Estimated by a model fitted to DFT

## Sc2O3 (Ia-3), F migration by the interstitial mechanism, bixbyite, charge -1
ML-estimated r2SCAN results
migration barrier: 1.54 eV

## LiTaO3, vacancy-assisted As on O sites (with V_O), q = +1, rhombohedral
ML-r2SCAN results
rate-limiting migration barrier: 2.56 eV

## zinc-blende ZnTe, Fe in interstitial configuration carrying total charge +1
ML-predicted r2SCAN results
migration barrier: 0.4 eV

## Al2O3 (C2/m), interstitially diffusing Si with charge +2, θ-phase
ML-predicted r2SCAN results
migration energy: 0.95 eV

## ZnSe, +1 state of interstitially diffusing F, zinc-blende
estimated r2SCAN results
migration barrier: 1.09 eV

## Y2O3 (Ia-3), interstitial S diffusion, bixbyite, charge 0
estimated HSE06 results
energy barrier for diffusion (excluding formation): 1.42 eV

## bixbyite In2O3, Ni interstitial in the +1 charge state
estimated r2SCAN results
migration barrier: 0.58 eV

## 4H-SiC, C-site Mo with an adjacent C vacancy, q = 0
surrogate r2SCAN results
energy barrier for diffusion (excluding formation): 5.16 eV

## zinc-blende CdTe, vacancy-mediated O_Te (V_Te partner) in charge state +2
ML-r2SCAN results
diffusion barrier: 1.22 eV

## InP (F-43m), migration of interstitial N, zinc-blende, charge -3
ML-predicted r2SCAN results
migration barrier: 1.65 eV

## crystalline InGaZnO4, with Ga and Zn ordered in rows, Y_i [+3]
surrogate HSE06 results
migration energy: 1.51 eV

## GaN (P63mc), Zr on Ga moving with a neighbouring V_Ga, q = -2, wurtzite
ML-estimated r2SCAN results
migration barrier: 2.38 eV

## MgO (Fm-3m), vacancy-assisted Cl on O sites (with V_O) in the +1 charge state, rock-salt
ML-predicted r2SCAN results
migration barrier: 4.78 eV

## Y3Al5O12 (Ia-3d), migration of interstitial Zr, garnet, charge +2
estimated HSE06 results
energy barrier for diffusion (excluding formation): 1.46 eV

## Si2N2O (Cmc21), I migration by the vacancy mechanism, orthorhombic, on N's site, paired with a vacancy of N, charge +1
ML-r2SCAN results
energy barrier for diffusion (excluding formation): 4.49 eV

## ZnS (F-43m), interstitial Sc diffusion, zinc-blende, charge +1
ML-estimated r2SCAN results
activation energy for migration: 1.17 eV

## Ga2O3 (C2/m), vanadium migration by the interstitial mechanism, β-phase, charge +5
ML-r2SCAN results
migration barrier: 1.14 eV

## ZrO2, interstitial Ag atom in the 0 charge state, monoclinic
estimated r2SCAN results
kinetic barrier to long-range diffusion: 1.77 eV

## ZrSiO4 (I41/amd), Zn migration by the interstitial mechanism, zircon-type, charge +2
surrogate r2SCAN results
rate-limiting migration barrier: 0.06 eV

## Si, interstitial Cr atoms with charge +3, diamond-cubic
ML-r2SCAN results
kinetic barrier to long-range diffusion: 1.26 eV

## TiO2 (P42/mnm), interstitial Mo atom [+6], rutile
ML-estimated r2SCAN results
migration barrier: 1.31 eV

## BN (F-43m), Ru on interstitial sites [+2], zinc-blende
surrogate r2SCAN results
migration barrier: 3.27 eV

## monoclinic HfO2, Al_int in charge state -1
ML-predicted r2SCAN results
rate-limiting migration barrier: 2.14 eV

## La2O3 (P-3m1), Re_int^+3, hexagonal
ML-r2SCAN results
migration barrier: 1.78 eV